Values estimated by a neural network for possibly hypothetical materials (not first-principles results):

[ML-r2SCAN+rVV10 with HSE06 band edges] RuAl (110)–LaPO4 (010) (monazite type) interface: electron barrier = 3.5 eV
[ML-r2SCAN+rVV10 with HSE06 band edges] Ca (001)–YF3 (010) (β-YF3 type) interface: electron barrier = 2.1 eV
[ML-r2SCAN+rVV10 with HSE06 band edges] Ru(0001) on CaTiO3(001) (orthorhombic perovskite structure): electron barrier = 0.3 eV
[ML-r2SCAN+rVV10 with HSE06 band edges] Al (111)–C (001) (diamond structure) interface: electron barrier = 4.4 eV
[ML-r2SCAN+rVV10 with HSE06 band edges] Rh(001) on BeAl2O4(101) (olivine structure): electron barrier = 4.9 eV
[ML-r2SCAN+rVV10 with HSE06 band edges] Ni(001) on NaCl(001) (rock salt structure): electron barrier = 2.4 eV
[ML-r2SCAN+rVV10 with HSE06 band edges] CuZn(110) on Sc2Si2O7(111) (thortveitite structure): electron barrier = 2.2 eV
[ML-r2SCAN+rVV10 with HSE06 band edges] Tl (0001)–Sr-terminated SrHfO3 (101) (orthorhombic perovskite type) interface: electron barrier = 2.7 eV
[ML-r2SCAN+rVV10 with HSE06 band edges] Pb (111)–GeO2 (110) (rutile structure) interface: electron barrier = 0.3 eV
[ML-r2SCAN+rVV10 with HSE06 band edges] Os (0001)–BaO-terminated BaTiO3 (001) (cubic perovskite type) interface: electron barrier = 2.5 eV
[ML-r2SCAN+rVV10 with HSE06 band edges] Pd(001) on BiOCl(001) (matlockite structure): electron barrier = 0.1 eV
[ML-r2SCAN+rVV10 with HSE06 band edges] V (110)–PbF2 (110) (fluorite type) interface: electron barrier = 2.1 eV